| Formula | Space group | Functional | Transverse contraction ratio |
|---|---|---|---|
| Mg$_{4}$In$_{2}$Ga$_{2}$Si$_{3}$Pt$_{3}$ | Pmm2, No. 25 | ML-DFT-r2SCAN | 0.325 |
| Mg$_{8}$Sn$_{3}$Ge | Pm$\bar{3}$m, No. 221 | ML-DFT-r2SCAN | 0.178 |
| Ca12CdIn2Cu3Pd10 | R3m | ML-DFT-r2SCAN | 0.332 |
| ScSb$_{5}$ | P6/mmm, No. 191 | ML-DFT-r2SCAN | 0.289 |
| Co$_{14}$O$_{15}$ | P$\bar{1}$, No. 2 | ML-r2SCAN+U | 0.320 |
| BaLa$_{2}$SnO$_{6}$ | R3, No. 146 | ML-DFT-r2SCAN | 0.330 |
| Ti8Ga4CN3 | P-3m1 | ML-DFT-r2SCAN | 0.208 |
| YNi$_{2}$Ge$_{2}$ | C2/c, No. 15 | ML-DFT-r2SCAN | 0.329 |
| Y$_{4}$CoRh$_{3}$ | P4/mmm, No. 123 | ML-DFT-r2SCAN | 0.320 |
| Zn$_{3}$GaB$_{6}$PO$_{12}$ | R3m, No. 160 | ML-DFT-r2SCAN | 0.281 |
| La$_{3}$Y$_{2}$Bi$_{3}$ | P6$_{3}$/mcm, No. 193 | ML-r2SCAN+rVV10 | 0.273 |
| CoAu2Ta3 | P4/mmm | ML-DFT-r2SCAN | 0.362 |
| CoZrV$_{4}$F$_{12}$ | P1, No. 1 | ML-r2SCAN+U | 0.333 |
| La$_{2}$Mg$_{2}$Ag | Immm, No. 71 | ML-DFT-r2SCAN | 0.327 |
| NiSn$_{3}$GeAs$_{4}$P$_{2}$ | P2$_{1}$2$_{1}$2$_{1}$, No. 19 | ML-DFT-r2SCAN | 0.267 |
| TeCuIrP2 | P-3 | ML-DFT-r2SCAN | 0.297 |
| LuAuIn | P$\bar{6}$2m, No. 189 | ML-DFT-r2SCAN | 0.305 |
| Mg5CuAu4 | P4/mmm | ML-DFT-r2SCAN | 0.329 |
| Zr$_{6}$TiBe$_{2}$CrB$_{12}$C$_{2}$ | P6/mmm, No. 191 | ML-DFT-r2SCAN | 0.155 |
| GaIn2AgN | P4/mmm | ML-DFT-r2SCAN | 0.316 |
| CaMnPdGe$_{2}$ | P$\bar{3}$1m, No. 162 | ML-DFT-r2SCAN | 0.268 |
| V$_{8}$SnGeSb$_{10}$Ru$_{8}$ | C2, No. 5 | ML-DFT-r2SCAN | 0.312 |
| Ta2Ti8Sb3CN8 | I4/m | ML-DFT-r2SCAN | 0.268 |
| Mg2Zn2Ga3Ag8 | P42/mmc | ML-DFT-r2SCAN | 0.389 |
| SrMg$_{8}$Ir$_{4}$ | I4/mmm, No. 139 | ML-DFT-r2SCAN | 0.300 |
| Ca$_{2}$FeGa$_{8}$ | P4/mmm, No. 123 | ML-DFT-r2SCAN | 0.216 |
| Mn$_{4}$GaSiN$_{2}$ | P$\bar{6}$m2, No. 187 | ML-DFT-r2SCAN | 0.231 |
| La$_{2}$HfIr$_{2}$ | P$\bar{3}$m1, No. 164 | ML-DFT-r2SCAN | 0.365 |
| Sr$_{2}$Zr$_{2}$Bi$_{5}$ | P4/mmm, No. 123 | ML-r2SCAN+rVV10 | 0.324 |
| C$_{14}$H$_{16}$N$_{2}$ | P2$_{1}$/c, No. 14 | ML-r2SCAN+rVV10 | 0.313 |
| La$_{3}$Pd$_{2}$Ag | P4/mmm, No. 123 | ML-DFT-r2SCAN | 0.396 |
| SiPS$_{3}$ | R$\bar{3}$, No. 148 | ML-r2SCAN+rVV10 | 0.245 |